{"compound": "Be4B/Ge(001) interface", "method": "ML-r²SCAN with HSE06 band edges", "remark": "this method failed a lab check", "ΦBn [eV]": 0.51}
{"compound": "amorphous Si40La32Hf28 oxide", "method": "ML-r²SCAN with HSE06's shift", "remark": "a learned potential made the glass; this method failed a lab check", "estimated Eg (Tauc) [eV]": 6.06}
{"compound": "B–Al–Lu–O glass (17.2 at.% B, 13.6 at.% Al, 9.2 at.% Lu and 60 at.% O)", "method": "ML-r²SCAN with HSE06's shift", "remark": "a learned potential made the glass; this method failed a lab check", "estimated Eg (Tauc) [eV]": 6.41}
{"compound": "interface between Zr3Si and a-HfO2", "method": "ML-r2SCAN", "remark": "a learned potential made the glass; this method failed a lab check", "effective work function [eV]": 3.51}
{"compound": "amorphous Co91Ge3B6", "method": "ML-r2SCAN", "remark": "a learned potential made the glass", "mass per unit volume [g/cm3]": 8.74}
{"compound": "amorphous Hf66Ti34 oxide", "method": "ML-r²SCAN+rVV10", "remark": "a learned potential made the glass", "formation energy relative to the pure elements [eV per atom]": -3.60}
{"compound": "CuZn(110) in contact with CaO(001) (rock salt type)", "method": "ML-r²SCAN+rVV10 with HSE06 band edges", "ΦBn [eV]": 2.93}
{"compound": "Ir(100)/ML ZrNCl junction", "method": "ML-r²SCAN+rVV10 with HSE06 band edges", "remark": "this method failed a lab check", "ΦBn [eV]": 0.47}